## Al7GeMg2S12V (P-1), temperature: 300
ML-r²SCAN+D4 results
average lattice thermal conductivity κ_L at 300 K without isotope scattering (Boltzmann transport equation, r2SCAN): 5.0 W/mK